ML-r2SCAN predicts that tetragonal Nb2SrKO6F in I-4m2, #119 has a CBM effective mass of 0.52 m_e. ML-r²SCAN+rVV10 predicts that monoclinic C16H16NOP in P21, #4 has a CBM effective mass of 5.9 m_e. ML-r²SCAN+U gives monoclinic HgNa2SiO4 in Pc, #7 a CBM effective mass of 0.48 m_e. ML-r²SCAN+U+rVV10 gives triclinic VMn4K2Br5F8 in P-1, #2 a CBM effective mass of 21.4 m_e. ML-r²SCAN+U predicts that monoclinic Pd6OF11 in P2/m, #10 has a CBM effective mass of 5.3 m_e. ML-r²SCAN, without spin-orbit coupling, over all directions gives monoclinic Cu8Rb6Se6I4O23 in P21, #4 a CBM effective mass of 4.0 m_e. ML-r2SCAN gives orthorhombic Ti4Zr4Pb7RaO24 in Fmm2, #42 a CBM effective mass of 2.02 m_e. ML-r²SCAN+rVV10 predicts that rhombohedral CdNa3K3Br8 in R-3m, #166 has a CBM effective mass of 0.48 m_e. ML-r²SCAN+U predicts that orthorhombic AsVO4 in Cmcm, #63 has a CBM effective mass of 2.63 m_e. ML-r2SCAN predicts that orthorhombic GaMg2AsN4 in Pmn21, #31 has a CBM effective mass of 0.254 m_e. ML-r2SCAN gives Sr2BaIrO6 in P21/c a CBM effective mass of 2.58 m_e. ML-r²SCAN+rVV10 gives hexagonal OsFr3N3 in P63/m, #176 a CBM effective mass of 1.85 m_e. ML-r²SCAN+rVV10 gives orthorhombic ThSrBr6 in Pmma, #51 a CBM effective mass of 14.0 m_e. ML-r²SCAN+rVV10 gives monoclinic B9H7BrCl3N3 in P21, #4 a CBM effective mass of 6.0 m_e. ML-r²SCAN+rVV10 gives RbNdTe2 in R-3m a CBM effective mass of 0.49 m_e. ML-r2SCAN gives trigonal CuGeF6 in P-3m1, #164 a CBM effective mass of 11.3 m_e. ML-r²SCAN+rVV10 gives hexagonal Sn3DyK3Cl12 in P63, #173 a CBM effective mass of 2.38 m_e. ML-r²SCAN+U predicts that hexagonal vanadium tetrafluoride in P-62c, #190 has a CBM effective mass of 24.5 m_e. ML-r²SCAN+rVV10 predicts that monoclinic C4H10N4S2 in P21/c, #14 has a CBM effective mass of 3.3 m_e. ML-r2SCAN predicts that tetragonal Ga4CdSb4S in I-4, #82 has a CBM effective mass of 0.052 m_e. ML-r2SCAN predicts that rhombohedral Bi2Ba3 in R-3c, #167 has a CBM effective mass of 0.168 m_e. ML-r²SCAN+rVV10 predicts that rhombohedral CaTlTeBr in R3m, #160 has a CBM effective mass of 0.82 m_e. ML-r2SCAN gives monoclinic Zn8Be12Sb10Te15 in P2, #3 a CBM effective mass of 0.66 m_e. ML-r²SCAN+rVV10 predicts that orthorhombic Sn3CdAl6Te2S12 in Pnna, #52 has a CBM effective mass of 0.89 m_e.